ML estimates (not first-principles results).

ML-r²SCAN run on ordered Sr₀.₂₅Ca₀.₇₅Mn₅As₃ (Cmcm, No. 63), As_Mn–Mn_As double antisite, charge: 0 finished: energy to exchange two nearby atoms = 2.6 eV
ML-r²SCAN run on CsCd₂AsTe (P4/mmm, No. 123), Te_Cs–Cs_Te double antisite, charge: 0 finished: energy to exchange two nearby atoms = 3.3 eV
ML-r²SCAN run on Ge4Mo2PRu2W (P63/mmc), Ru and W on each other's sites, charge: 0 finished: energy to exchange two nearby atoms = 0.8 eV
ML-r²SCAN run on Hf₂InC (P6₃/mmc, No. 194), Hf_In–In_Hf double antisite, charge: 0 finished: energy to exchange two nearby atoms = 4.9 eV
ML-r²SCAN run on Ca₈Pd₇S₈ (P2₁/c, No. 14), Pd_S–S_Pd double antisite, charge: 0 finished: energy to exchange two nearby atoms = 2.3 eV
ML-r²SCAN run on CaMgSe2 (R3m), Ca and Se on each other's sites, charge: 0 finished: energy to exchange two nearby atoms = 8.1 eV
ML-r²SCAN run on MoPd3 (I4/mmm), Pd and Mo on each other's sites, charge: 0 finished: energy to exchange two nearby atoms = 0.6 eV
ML-r²SCAN run on YPdAg (P6̄2m, No. 189), Ag_Pd–Pd_Ag double antisite, charge: 0 finished: energy to exchange two nearby atoms = 0.3 eV
ML-r2SCAN+rVV10 run on ordered Mg₀.₅Zn₀.₅GeAs₂ (I4̄, No. 82), Zn_Mg–Mg_Zn double antisite, charge: 0 finished: energy to exchange two nearby atoms = -0.1 eV
ML-r²SCAN run on HfV(BO₃)₂ (R3̄, No. 148), single B ↔ V site swap, charge: 0 finished: energy to exchange two nearby atoms = 4.4 eV
ML-r²SCAN run on ordered Sc₀.₁₂₅In₀.₈₇₅N (Cm, No. 8), In_Sc–Sc_In double antisite, charge: 0 finished: energy to exchange two nearby atoms = -0.4 eV
ML-r2SCAN+rVV10 run on KIn₂Bi₂ (P6̄m2, No. 187), K_Bi–Bi_K double antisite, charge: 0 finished: energy to exchange two nearby atoms = 1.4 eV
ML-r²SCAN run on La₃Nd₂Te₂ (Im3̄, No. 204), La_Te–Te_La double antisite, charge: 0 finished: energy to exchange two nearby atoms = 1.9 eV
ML-r2SCAN+rVV10 run on BeAs₂ (I4₁22, No. 98), As_Be–Be_As double antisite, charge: 0 finished: energy to exchange two nearby atoms = 2.7 eV
ML-r²SCAN run on TlNb₄Se₈ (F4̄3m, No. 216), Tl_Nb–Nb_Tl double antisite, charge: 0 finished: energy to exchange two nearby atoms = 3.0 eV
ML-r²SCAN run on La₂CoZnN (P6̄2c, No. 190), Zn_La–La_Zn double antisite, charge: 0 finished: energy to exchange two nearby atoms = 2.8 eV